Estimates, from a fitted model

ML-estimated fundamental gap [eV]:
ZnIn8Te13, 1.09
SnSe0.75Te0.25, 0.51
As2Te12Se2F21, 2.26
Li6Zn4Ni3P4O20, 4.68
La2KCuS4, 2.17
V2Mo2O9, 1.44
Ga0.92In0.08N, 2.97
Cc K1.68Rb1.32Ta2AsSe11, 1.62
Sb0.08Bi0.92AgP2S6, 1.68
Cd2FeO2, 1.13
Li2MgSi, 0.96
Al0.95Zr0.05N, 5.71
Ge3Bi2.85Gd0.15O10.5, 3.71
BaAlB0.95Fe0.05O3F2, 3.95
CsPb0.56Sn0.44I3, 1.35
MnHg2S3, 1.79
La3Ce0.04Al0.96FeS7, 1.67
Bi2SN2O11, 3.77
La2.5Nd0.5BO6, 5.14
BaMgSeCl, 2.90
Ba3S4, 2.55
Er2I9Rb3, 3.55
K2Gd2Sb2S0.54Se8.46, 1.43
CsAgSe3.94N0.06, 1.63